ML-r²SCAN+rVV10 on a learned potential's paths predicts that barium vacancy hopping in ScBaBTe₄ in C2/m (ion charge: 2, path: the easiest) has an E_mig of 1.06 eV.

ML-r²SCAN with HSE06 band edges gives Siᵢ in dicalcium silicate (Ca₂SiO₄) in Pbam (remark: further charges may be stable) a (0/-) defect level above the top of the valence band of 4.53 eV.

ML-DFT-r2SCAN predicts that ScB₁₆N₁₇ in Cmc2₁ has a static relative permittivity of 7.5.

an ML model of the study of adsorption in HSE06 (starting from r²SCAN's structures) predicts that the (0001) surface of W3SiN6 in P-6m2 has an oxygen adsorption energy calculated with the HSE06 hybrid functional of 1.33 eV.

ML-r²SCAN+rVV10 with HSE06 band edges predicts that the Ti (10-11)–1L MoSe₂ interface (remark: this method failed a lab check) has an n-type Schottky barrier of 0.88 eV.

ML-DFT-r2SCAN gives NbIr₃ on top of β-Ga₂O₃ (100) an energy per unit interface area of 2.10 J/m².

ML-DFT-HSE06 predicts that the lead tin telluride Pb₃SnTe₄ in P4/mmm has an estimated band gap of 0.62 eV.

ML-r²SCAN+U predicts that neutral V(O) in SrZnMnP₂O₈ in P-1 (O-rich) has a formation energy of 4.67 eV.

ML-DFT-r2SCAN gives the Y-Cu-Ag compound YCu₈Ag₃ in R3m a formation enthalpy of -0.05 eV atom⁻¹.

ML-r²SCAN+rVV10 predicts that melt-quenched amorphous Hf₀.₆₉Ca₀.₃₁O₀.₄₈N₀.₈₁ (remark: a learned potential made the glass) has a Young modulus of 124 GPa.

ML-r²SCAN+U, with HSE06's ε∞ gives iron(II) titanate (FeTiO₃) in P-1 a static relative permittivity of 21.7.

ML-r²SCAN+rVV10 gives Li2BeI4 in I-4 (at 300 K) a phonon thermal conductivity of the isotopically pure crystal of 1.31 W/(m·K).

ML-r²SCAN+rVV10 gives the silver copper tin selenide Ag₂CuSnSe₄ in Pm (remark: without LO-TO splitting) a highest phonon wavenumber at q = 0 (without LO–TO splitting) of 245 cm^-1.

ML-r²SCAN+rVV10 with HSE06 band edges predicts that the cubic YB₁₂ (110)/orthorhombic CaZrO₃ (010) contact (remark: this method failed a lab check) has an n-type Schottky barrier of 1.75 eV.

ML-r²SCAN+rVV10 gives cubic Rb₂S (111) deposited on chalcopyrite-type CuPN₂ (110) (remark: this method failed a lab check) a work of separation of 0.59 J/m².

ML-DFT-HSE06 predicts that K2CuNbSe4 in Fddd has an electronic dielectric constant of 4.73.